Machine-learning estimates, not calculations

theta-Al2O3 [C2/m], Ti replacing an Al atom next to interstitial H by surrogate HSE06 (remark: shallow levels aren't counted) -> transition level above valence band (-1/-2) 6.47 eV
monoclinic HfO2 [P21/c], P on Hf's site next to Sc on Hf's site by ML-HSE06 (remark: shallow levels aren't counted) -> +1/0 level relative to the VBM 0.59 eV